Values estimated by a neural network for real and hypothetical materials (not calculations)

With ML-r2SCAN+rVV10, we obtain for a (11-20)-oriented CuCd2OSe2 surface (P3m1, no. 156) a γ_surf of 0.51 J m-2.